Properties predicted by machine learning (not simulated directly).

When CoGe3Mn2Sr3 in P-43m, no. 215 is calculated with ML-r2SCAN+rVV10, the bulk modulus is 49 GPa.